## amorphous Si34.6Y5.2O26.5N33.7
ML-r2SCAN+rVV10 results
remark: a learned potential made the glass
formation energy: -1.94 eV/atom

## LuPdAl in P-62m
ML-r2SCAN results
plasma frequency: 4.41 eV

## Pt(111) [Fm-3m] on V(100) [Im-3m]
ML-r2SCAN+rVV10 results
remark: this method failed a lab check
work of separation: 5.78 J/m²

## amorphous iron-germanium-arsenic-selenium (14 at.% Fe, 25 at.% Ge, 19 at.% As and 42 at.% Se)
ML-r2SCAN+rVV10 results
remark: a learned potential made the glass
formation energy: -0.17 eV/atom

## MgPd in contact with a-ZrO2
ML-r2SCAN results
remark: a learned potential made the glass
unrelaxed work of separation: 1.87 J/m²

## amorphous La24.2Y10.4Si6.9Sc1.7O34.1N22.7
an ML model of a learned potential results
density: 5.39 g/cm³

## Mg4Al6O13 in I-43m
ML-PBEsol results
bulk modulus: 114 GPa

## SmAl2S5 in P-1, sulfur on the samarium site, Δμ at the growth limit of lowest defect ΔH_f
ML-r2SCAN with HSE06 band edges results
remark: further charges may be stable
formation energy with Fermi level in mid gap: 1.17 eV